Rough figures, taken from calculations and perturbed at random

approximate HSE06 gives F at an interstitial site as a nearest neighbour of S on the O sublattice in monoclinic HfO2 (remark: S_O–F_i(+3) can rearrange into a lower defect; S_O–F_i can rearrange into a lower defect; the host may rearrange around S_O–F_i(+3)) a position of the +3/+2 level above the VBM of 1.53 eV.
approximate HSE06 predicts that the nearest-neighbour pair of a single C atom replacing Al and La on the Al sublattice in corundum (Al2O3) has a transition level above valence band (-1/-2) of 5.42 eV.
approximate HSE06 predicts that the Sn_In-W_In complex in InGaZnO4 [P2/m] (an ordered alloy) (remark: Sn_In–W_In(+4) may not be converged) has a (+4/+3) level measured from the valence band maximum of 1.74 eV.
approximate HSE06 gives the nearest-neighbour pair of the K interstitial and a single C atom replacing O in α-quartz SiO2 a position of the 0/-1 level above the VBM of 4.09 eV.
approximate HSE06 predicts that a complex of a germanium atom occupying an aluminum site and zirconium at an aluminum site in wurtzite AlN has an energy of the +2/0 transition above the valence band top of 3.97 eV.
approximate HSE06 predicts that substitutional Au on the Si site paired with one P atom in place of a host Si atom at nearest-neighbour distance in c-Si has a transition level above valence band (0/-1) of 0.6 eV.
approximate HSE06 predicts that Al at a Si site next to an extra, interstitial O atom in 4H-SiC has a ε(-1/-3) referenced to the valence band edge of 2.73 eV.